Estimates, from a fitted model

# ML-estimated band gap [eV]; ML-estimated rigidity modulus [GPa]; ML-estimated mean atomic volume [Å³]; ML-estimated static dielectric constant ε_s
Mn3Hg2S4O 1.81 20.9 20 17
MnTi0.25Si0.75N2 2.78 85 11.0 16
GdScTe3 0.40 26.1 30 22
Y2TeO2 2.18 43.4 19.0 19
LuWN3 2.05 58 14.1 17
Ba6Fe4LaO21Te3 2.29 53 14.3 18
H1.97F0.03 13.73 1.06 13.0 2.8
Na2CaSi2Se6 2.88 13.4 26 9
InAs1.75Hg4Br4.25 1.99 9.7 29 16
ordered Zn0.8Hg0.2Se0.8S0.2 1.79 25.7 23 11
Cs2SrTa2O7 3.84 51 16.2 38
RuSi0.2Ge0.8 0.18 82 13.9 47
Ni12Ge17(B4O29)2 4.06 70 10.3 8
Al0.9Ga0.1As 2.25 42.5 23 10
Li2H2Se0.97S0.03O5 [P2_1] 5.63 15.7 11.3 5.4
RbSn2P3 1.31 20.0 28 12